A machine-learned model estimated all of the following values to approximate the stated functional; they are not calculations or measurements. Some random noise has been added.

Modelling the Zn interstitial bound to a vacancy whose nearest neighbours include two Sn in α-Ge with ML-estimated HSE06, one finds that the attachment energy (one extra neutral interstitial joining a neutral cluster, positive if bound) is 3.8 eV.
Going by ML-estimated HSE06, the E_b (neutral pair from neutral constituents, isolated defects minus complex) for Ba_Ge-La_Ge in zincblende SiGe (an ordered alloy) should be 1.6 eV.
The value we adopt for the ML-estimated HSE06 pair binding energy for neutral pair from neutral constituents (positive = bound) of a pair made of the boron interstitial and a bismuth atom occupying a silicon lattice site in zinc-blende Si<sub>0.5</sub>Ge<sub>0.5</sub> (F-43m, an ordered alloy) is 0.53 eV.
Property: binding energy of the complex (neutral defects, energy released on pairing); system: the (Ta<sub>Si</sub>–La<sub>Si</sub>) defect complex in silicon; ML-estimated HSE06 value: about 3.8 eV.
With the ML-estimated HSE06 functional, the complex binding energy (neutral pair from neutral constituents, energy cost of separating the pair) for an arsenic–zirconium defect pair (As_Si–Zr_Ge) in zinc-blende SiGe (No. 216, an ordered alloy) works out to 1.25 eV.
With exchange and correlation described by ML-estimated HSE06, the interstitial binding energy (relative to the existing neutral cluster and a distant neutral interstitial, positive if bound) for a vacancy whose nearest neighbours include two C in diamond-cubic germanium with interstitial Ru attached is about 4.4 eV.
ML-estimated HSE06 predicts the capture energy (drop in energy on adding one neutral interstitial to the neutral cluster) for the N_i defect added to a vacancy decorated with three Zn on adjacent substitutional sites in diamond-cubic Ge (Fd-3m) to be about 3.5 eV.
Modelling sulfur in an interstitial position neighboring a tungsten substitutional on germanium in zincblende SiGe (ordered mixed crystal) with ML-estimated HSE06, one finds that the Eb for neutral defects (positive means attraction) is about 1.8 eV.
The entry for a single BiV defect in diamond cubic Si with one Mn atom in an interstitial position attached (remark: all defects neutral) records the ML-estimated HSE06 interstitial trapping energy as 3.1 eV.
ML-estimated HSE06 predicts the attachment energy (one extra neutral interstitial joining a neutral cluster, positive if bound) for a dopant-vacancy complex of composition N3V in diamond cubic silicon with the Ru interstitial attached to be 2.29 eV.
Method: ML-estimated HSE06; property: cluster binding energy (isolated neutral vacancy and dopants minus the neutral cluster); structure: a vacancy with one Sn and three Mg on neighbouring lattice sites in α-Ge; value: 4.10 eV.
Note that the ML-estimated HSE06 binding energy (positive if they attract) (between neutral defects) for Co on Si's site next to vanadium on Si's site in zinc-blende SiGe (F-43m, an ordered alloy) is 1.1 eV.
The predicted binding energy (positive if they attract) (between neutral defects) for the complex formed by a substitutional Sn impurity and an interstitial Cl atom in Si-I, using ML-estimated HSE06, is about -0.4 eV.
Question: For a vacancy with two C on neighbouring lattice sites in diamond-cubic Ge (Fd3̄m, no. 227), what is the vacancy-dopant cluster binding energy (amount by which the neutral cluster lies below all its isolated neutral parts) in ML-estimated HSE06? Answer: 0.4 eV.
Applied to the (Mn(Ge)–Ruᵢ) defect complex in Ge, ML-estimated HSE06 gives the pair binding energy (neutral defects, > 0 is attractive) as about 2.12 eV.
With the ML-estimated HSE06 functional, the total cluster binding energy for a vacancy with three S and one Ge on neighbouring lattice sites in Si (remark: all defects neutral) works out to 8.9 eV.
For the Eb for neutral pair from neutral constituents (> 0 is attractive) of a substitutional titanium impurity paired with a substitutional silver impurity in diamond-cubic Ge (Fd-3m), ML-estimated HSE06 yields 1.02 eV.
If ML-estimated HSE06 is used for a vacant site bordered by two N and two Bi in substitutional positions in elemental silicon (Si), the resulting total association energy (energy released when the vacancy and all dopants come together, all species neutral) is 8.8 eV.
